Estimates, from a fitted model

For each compound: ML-estimated Young's modulus [gigapascals]; ML-estimated highest phonon frequency [cm-1]
Ta₀.₃V₀.₇C: 484 726
La2Al3.05Si2.82As0.18: 116 423
H₆N₄P₆Sr: 37.9 2414
I₆Mn₇: 30.1 237
Zr₀.₈₄Nb₀.₁₆C: 428 621
HoLu0.25Y0.75O4: 181 811
Ho₂NbNdO₇: 193 847
CsEuFe4P4: 112 433
HNbCN: 248 2039
In₂Re: 146 216
BScTa₂: 247 566
AlMoSi: 301 449
GdP₆: 83 525
NPt₇: 171 422
Al₅Mo₆: 273 435
ZrTa2: 91 212
Zr₀.₅₄Ti₀.₄₆B₂ (space group P6/mmm): 545 837
Al₃B₂Ni₇: 214 638
Co₃IrYb: 165 268
Y₂Mn₁₆.₉₆Sc₀.₀₄Hf₃.₁: 165 288
Nb₀.₇Ta₀.₃C₀.₉₆₄: 485 612
Ti0.67W0.33C: 522 701
Ir₃Ni: 417 212
Gd₂O₇Pd₂: 217 655